Estimates for ideal, clean interfaces

crystal & functional & remark & result \\
\hline
tetragonal YSi2 (101) covered by Hf5Te4 (110) & ML-r2SCAN+rVV10 & - & interface separation energy 1.45 J/m^2 \\
rhombohedral Al2O3 (11-23) covered by ScPd3 (111) & ML-r2SCAN+rVV10 & this method failed a lab check: work of separation & interface separation energy 2.16 J/m^2 \\
R-3m NaHoS2(0001) on R-3 CrGeTe3(0001) & ML-r2SCAN+rVV10 & - & interface separation energy 0.27 J/m^2 \\
Ti2GaC (0001) covered by CuTe (001) & ML-r2SCAN+rVV10 & - & interface separation energy 2.48 J/m^2 \\
CuAu (101)–MgF2 (101) interface & ML-r2SCAN+rVV10 & this method failed a lab check: a work of adhesion's change between two substrates & work of interfacial separation per unit area 0.49 J/m^2 \\
Ta (100) covered by LaCu2 (10-10) & ML-r2SCAN+rVV10 & - & interface separation energy 3.87 J/m^2 \\
Im-3m Mo(111) on Pm-3m TiRe(111) & ML-r2SCAN+rVV10 & - & interface separation energy 8.06 J/m^2 \\
AlB2 (10-11) covered by Hf3AlN (001) & ML-r2SCAN+rVV10 & - & interface separation energy 3.32 J/m^2 \\
AcH2 (111) covered by LiTl (110) & ML-r2SCAN+rVV10 & - & interface separation energy 0.96 J/m^2 \\
P63mc CdS(0001)A on P63/mmc Li3P(0001) & ML-r2SCAN+rVV10 & - & interface separation energy 1.27 J/m^2 \\
InSb (111)A covered by PbBr2 (001) & ML-r2SCAN+rVV10 & - & interface separation energy 0.38 J/m^2 \\
Pd20Te7 (11-20) covered by Ni (100) & ML-r2SCAN+rVV10 & - & interface separation energy 3.25 J/m^2 \\
P63/mmc Cr2AlC(0001) on Fm-3m TaC(100) & ML-r2SCAN+rVV10 & - & interface separation energy 3.87 J/m^2 \\
SiO2 (001) (P41212) covered by W5Si3 (100) & ML-r2SCAN+rVV10 & this method failed a lab check: work of separation & interface separation energy 2.45 J/m^2 \\
KH (100) covered by Y2BiO2 (001) & ML-r2SCAN+rVV10 & this method failed a lab check: work of separation & interface separation energy 0.8 J/m^2 \\
monoclinic MoO2 (10-1) covered by TiAl (101) & ML-r2SCAN+rVV10 & - & interface separation energy 3.73 J/m^2 \\
Bi2Se3 (0001) covered by V3Sb (100) & ML-r2SCAN+rVV10 & this method failed a lab check: work of separation & interface separation energy 2.12 J/m^2 \\
CsBr (110) covered by In4Se3 (010) & ML-r2SCAN+rVV10 & - & interface separation energy 0.2 J/m^2 \\
Nb3Si2 (100) covered by Co2AlSi2 (0001) & ML-r2SCAN+rVV10 & - & interface separation energy 3.63 J/m^2 \\
K3Sb (0001) covered by MgBr2 (0001) & ML-r2SCAN+rVV10 & - & interface separation energy 0.22 J/m^2 \\
Pd3B (001) covered by Ir3Si (001) & ML-r2SCAN+rVV10 & - & interface separation energy 3.94 J/m^2 \\
NiAl (110)–TaB (101) interface & ML-r2SCAN+rVV10 & this method has passed no lab check, and failed one on pairs that react & work of interfacial separation per unit area 3.5 J/m^2 \\
Zr3AlN (010) covered by NdCd (110) & ML-r2SCAN+rVV10 & - & interface separation energy 2.65 J/m^2 \\
Pnma IrGe(101) on I4/mcm Mo2B(101) & ML-r2SCAN+rVV10 & - & interface separation energy 4.16 J/m^2 \\